Surrogate-model predictions

With ML-r2SCAN, we obtain for interstitially diffusing Cr in the 0 charge state in diamond a migration barrier of 2.79 eV.
With ML-r2SCAN, we obtain for interstitially diffusing Ni carrying total charge +1 in GaN (P63mc) (wurtzite) a migration barrier of 0.79 eV.
With ML-r2SCAN, we obtain for the interstitial C atom carrying total charge +2 in MgO (Fm-3m) (rock-salt) a migration barrier of 2.17 eV.
Calculations on the -4 state of Ti on the Zr site paired with a Zr vacancy in ZrO2 (P42/nmc) (tetragonal) with surrogate r2SCAN yield a long-range migration barrier of 2.8 eV.
With ML-predicted r2SCAN, we obtain for migration of interstitial Co in GaP (F-43m) (zinc-blende, charge 0) a migration energy of 0.44 eV.
With ML-r2SCAN, we obtain for interstitial I atoms [-1] in Al2O3 (corundum) a rate-limiting migration barrier of 1.63 eV.
Calculations on the +2 state of Ba(i) in GaSb (zinc-blende) with ML-predicted r2SCAN yield a migration barrier of 1.37 eV.
Calculations on Y_Ti bound to a nearest-neighbour Ti vacancy in the -5 charge state in anatase TiO2 with ML-predicted r2SCAN yield a kinetic barrier to long-range diffusion of 2.23 eV.
With estimated r2SCAN, we obtain for Y_Ru–V_Ru pair in hcp Ru an activation energy for migration of 2.66 eV.
Calculations on interstitial Y with charge +1 in Si2N2O (Cmc21) (orthorhombic) with ML-predicted r2SCAN yield a diffusion barrier of 0.98 eV.
Calculations on the +2 state of interstitial Cu in Ge (diamond-cubic) with surrogate r2SCAN yield an energy barrier for diffusion (excluding formation) of 0.19 eV.
With ML-estimated r2SCAN, we obtain for Ni on interstitial sites with charge +2 in Cu2O (cuprite) a migration enthalpy of 0.73 eV.
With ML-estimated r2SCAN, we obtain for As in interstitial configuration with charge +3 in ZnTe (zinc-blende) a rate-limiting migration barrier of 0.99 eV.
Calculations on Nb_Zn + V_Zn complex, q = -2 in zinc-blende ZnSe with estimated r2SCAN yield a kinetic barrier to long-range diffusion of 1.64 eV.
With ML-r2SCAN, we obtain for diffusing Br interstitials, q = +1 in α-quartz SiO2 a migration enthalpy of 0.56 eV.
Calculations on I hopping via vacancies in Ir (Fm-3m) (fcc, on Ir's site, paired with a vacancy of Ir) with estimated r2SCAN yield a migration energy of 2.2 eV.
Calculations on the +4 state of interstitial Hf in YOF (R-3m) (rhombohedral) with estimated r2SCAN yield a migration barrier of 2.4 eV.
Calculations on vacancy-mediated Ge_Be (V_Be partner) with charge 0 in wurtzite BeO with estimated r2SCAN yield a migration enthalpy of 2.31 eV.
With estimated r2SCAN, we obtain for Co migration by the interstitial mechanism in GeO2 (P3121) (α-quartz, charge +1) a migration energy of 0.29 eV.
With ML-predicted r2SCAN, we obtain for the Nb_Au–V_Au complex in fcc Au a migration barrier of 1.06 eV.
Calculations on Bi_Si–V_Si pair in charge state -2 in SiC (F-43m) (3C) with ML-estimated HSE06 yield an activation energy for migration of 3.84 eV.
With ML-r2SCAN, we obtain for Zn on Y moving with a neighbouring V_Y in the -3 charge state in Y2O3 (bixbyite) a migration energy of 2.4 eV.
With ML-estimated r2SCAN, we obtain for vacancy-assisted As on Cu sites (with V_Cu) in Cu (fcc) a rate-limiting migration barrier of 0.83 eV.
Calculations on O migration by the interstitial mechanism in TiSi2 (Fddd) (C54) with estimated r2SCAN yield a migration barrier of 1.06 eV.
With surrogate r2SCAN, we obtain for In_i, q = +1 in polar orthorhombic HfO2 an energy barrier for diffusion (excluding formation) of 1.65 eV.
Calculations on mobile interstitial N [+1] in LaAlO3 (rhombohedral) with estimated r2SCAN yield an activation energy for migration of 1.79 eV.
With estimated HSE06, we obtain for F_S bound to a nearest-neighbour S vacancy, q = -1 in ZnS (F-43m) (zinc-blende) a diffusion barrier of 2.65 eV.
With surrogate HSE06, we obtain for the In interstitial in the +3 charge state in LiTaO3 (R3c) (rhombohedral) a hopping barrier for long-range diffusion of 2.11 eV.
Calculations on He_i [0] in Ga2O3 (C2/m) (β-phase) with ML-r2SCAN yield an energy barrier for diffusion (excluding formation) of 0.55 eV.
With surrogate r2SCAN, we obtain for Te migration by the vacancy mechanism in HfSiO4 (I41/amd) (zircon-type, on O's site, paired with a vacancy of O, charge 0) an energy barrier for diffusion (excluding formation) of 4.43 eV.
With ML-estimated r2SCAN, we obtain for Br_Co + V_Co complex in fluorite-type CoSi2 a rate-limiting migration barrier of 2.92 eV.
With estimated r2SCAN, we obtain for Ge_int, q = -2 in AlAs (zinc-blende) a hopping barrier for long-range diffusion of 1.09 eV.